| crystal | space group | system | functional | result |
|---|---|---|---|---|
| Sr6MnO8 | Fm-3m | 300 K | ML-r²SCAN+U | lattice thermal conductivity κ_pure of isotopically pure material 4.8 W/m-K |
| SrLi5Al4AsSe2S9 | P-3 | at 300 K | ML-r²SCAN+rVV10 | lattice thermal conductivity κ_pure of isotopically pure material 2.16 W/m-K |
| SrAs2O6 | C2/m | 300 K | ML-r2SCAN | lattice thermal conductivity κ_pure of isotopically pure material 12.6 W/m-K |
| Na2Pb2O3 | I213 | - | ML-r2SCAN | r2SCAN-BTE orientationally averaged lattice thermal conductivity at room temperature in the isotopically pure limit 1.48 W/m-K |
| Bi2O2(SeO4) | C2/c | 300 K | ML-r2SCAN | lattice thermal conductivity κ_pure of isotopically pure material 1.49 W/m-K |
| PbAl2O4 | Ama2 | - | ML-r²SCAN+rVV10 | r2SCAN-BTE orientationally averaged lattice thermal conductivity at room temperature in the isotopically pure limit 2.49 W/m-K |
| Ca2MnInO5 | P21 | 300 K | ML-r²SCAN+U | lattice thermal conductivity κ_pure of isotopically pure material 2.54 W/m-K |
| K12La7AlO18 | C2/m | - | ML-r2SCAN | r2SCAN-BTE orientationally averaged lattice thermal conductivity at room temperature in the isotopically pure limit 1.88 W/m-K |
| Ag2CdSiTe3S | Cm | 300 K | ML-r²SCAN+rVV10 | lattice thermal conductivity κ_pure of isotopically pure material 0.60 W/m-K |
| Pr3FeO6 | R-3 | - | ML-r2SCAN | r2SCAN-BTE orientationally averaged lattice thermal conductivity at room temperature in the isotopically pure limit 5.6 W/m-K |
| Cs2TlMoF6 | Fm-3m | at 300 K | ML-r²SCAN+U | lattice thermal conductivity κ_pure of isotopically pure material 0.68 W/m-K |
| K4Ca3BeF12 | Cmmm | 300 K | ML-r2SCAN | lattice thermal conductivity κ_pure of isotopically pure material 1.24 W/m-K |
| In2Sc3O6N | P63mc | temperature: 300 | ML-r2SCAN | r2SCAN-BTE orientationally averaged lattice thermal conductivity at room temperature in the isotopically pure limit 13.1 W/m-K |
| Cs9Na2Ta3O14 | Cm | at 300 K | ML-r2SCAN | lattice thermal conductivity κ_pure of isotopically pure material 0.51 W/m-K |
| Ca2BeAsP | C2/m | 300 K | ML-r²SCAN+rVV10 | lattice thermal conductivity κ_pure of isotopically pure material 5.1 W/m-K |
| KDySiS4 | P21 | at 300 K | ML-r2SCAN | lattice thermal conductivity κ_pure of isotopically pure material 1.00 W/m-K |
| SrBe2Ge3As3P3 | Cc | - | ML-r²SCAN+rVV10 | r2SCAN-BTE orientationally averaged lattice thermal conductivity at room temperature in the isotopically pure limit 3.9 W/m-K |
| PbP2O4 | P21/c | 300 K | ML-r2SCAN | lattice thermal conductivity κ_pure of isotopically pure material 1.06 W/m-K |
| C9H17NO6 | P21 | 300 K | ML-r²SCAN+rVV10 | lattice thermal conductivity κ_pure of isotopically pure material 1.44 W/m-K |
| Na2Mo3S4 | P42/m | - | ML-r²SCAN+rVV10 | r2SCAN-BTE orientationally averaged lattice thermal conductivity at room temperature in the isotopically pure limit 2.54 W/m-K |
| ZnGaSbTe | R3m | - | ML-r²SCAN+rVV10 | r2SCAN-BTE orientationally averaged lattice thermal conductivity at room temperature in the isotopically pure limit 16.6 W/m-K |
| DyAgS2 | P-421m | - | ML-r2SCAN | r2SCAN-BTE orientationally averaged lattice thermal conductivity at room temperature in the isotopically pure limit 1.59 W/m-K |
| Al2SiO5 | Pnma | 300 K | ML-r2SCAN | lattice thermal conductivity κ_pure of isotopically pure material 19.4 W/m-K |
| Ca2MgMoO6 | C2/m | 300 K | ML-r2SCAN | lattice thermal conductivity κ_pure of isotopically pure material 3.8 W/m-K |